CaIn2N2 (calcium indium nitride) [R-3m] | ML-DFT (r2SCAN) | single-crystal elastic constant C11 207 GPa
Ba7Sc3Au7O18 (barium scandium gold oxide) [P-62c] | ML-r²SCAN+rVV10 | single-crystal elastic constant C11 147 GPa
Ir2MnNi14Rh2Sn2 [P-6m2] | ML-DFT (r2SCAN) | single-crystal elastic constant C11 338 GPa
AlCu2S2Se [Cc] | ML-DFT (r2SCAN) | single-crystal elastic constant C11 125 GPa
ZrNi4Ag intermetallic [F-43m] | ML-DFT (r2SCAN) | single-crystal elastic constant C11 296 GPa
LaPt3P2 (lanthanum platinum phosphide) [P6/mmm] | ML-DFT (r2SCAN) | single-crystal elastic constant C11 216 GPa
SrAg2GaSe4 (strontium silver gallium selenide) [I222] | ML-DFT (r2SCAN) | single-crystal elastic constant C11 88 GPa
Ca2MnRhO6 (calcium manganese rhodium oxide) [P21/c] | ML-DFT (r2SCAN) | single-crystal elastic constant C11 278 GPa